{"formula": "Zn4CdO5", "sg": "I4/m", "case": "(100) surface", "xc": "ML-r2SCAN meta-GGA", "E_vac − E_VBM [eV]": 5.09}
{"formula": "CoCrF6(110) surface", "sg": "#91", "xc": "ML-r2SCAN+U", "E_vac − E_VBM [eV]": 8.57}
{"formula": "BaTi2O5(010) surface", "sg": "#12", "xc": "ML-r2SCAN meta-GGA", "E_vac − E_VBM [eV]": 5.26}
{"formula": "SrLaNb2O3N3", "sg": "Pm", "case": "(010) surface", "xc": "ML-r2SCAN meta-GGA", "E_vac − E_VBM [eV]": 4.46}